Rough figures, taken from calculations and perturbed at random

| formula | symmetry | system | theory | remark | result |
|---|---|---|---|---|---|
| diamond cubic Si | - | substitutional bismuth dopant paired with a silicon self-interstitial | approximate HSE06 | - | (1+/0) donor level below the conduction band 0.74 eV |
| wurtzite GaN | P63mc | Li on Ga's site next to Li on Ga's site | approximate HSE06 | Li_Ga–Li_Ga(-4) may not be converged | (3−/4−) transition level above the valence band 3.17 eV |
| HfO2 | Pca21 | Sr on Hf's site next to Ti on Hf's site | approximate HSE06 | the host may rearrange around Sr_Hf–Ti_Hf(+2); the host may rearrange around Sr_Hf(+2); the host may rearrange around Ti_Hf(+2) | complex binding energy (Fermi level at the host's own trapped hole's level, > 0 is attractive) 0.37 eV |
| 4H-SiC | - | fluorine at an interstitial site paired with oxygen at an interstitial site | approximate HSE06 | - | complex binding energy (F<sub>i</sub><sup>•</sup> + O<sub>i</sub><sup>×</sup> → (F<sub>i</sub>-O<sub>i</sub>)<sup>•</sup>, > 0 is attractive) 1.71 eV |
| corundum (Al<sub>2</sub>O<sub>3</sub>) | - | substitutional zirconium on the aluminum site paired with substitutional zirconium on the aluminum site | approximate HSE06 | - | complex binding energy (Fermi energy at the conduction band edge, > 0 is attractive) 1.71 eV |
| beta-Ga<sub>2</sub>O<sub>3</sub> | - | substitutional nitrogen on the oxygen site paired with substitutional silicon on the gallium site | approximate HSE06 | - | (1+/0) donor level above the valence band 2.28 eV |
| rock-salt MgO | - | zirconium hopping between interstitial positions, q=+2, unpaired electrons: 2 | approximate HSE06 | In r2SCAN a form with the displaced host atom further from the guest, or the host further rearranged, lies up to 0.6 eV below the lowest compact form; If the spin changes on the way, to 0 unpaired electrons, the barrier in r2SCAN could be as low as 0.55 eV; If the spin changes on the way, to 0 unpaired electrons, the barrier in HSE06 could be as low as 0.45 eV | migration barrier for 3D diffusion 1.02 eV |
| wurtzite AlN | P6<sub>3</sub>mc | substitutional beryllium on the aluminum site paired with substitutional zinc on the aluminum site | approximate HSE06 | - | complex binding energy (Fermi energy at the valence band edge, > 0 is attractive) 0.6 eV |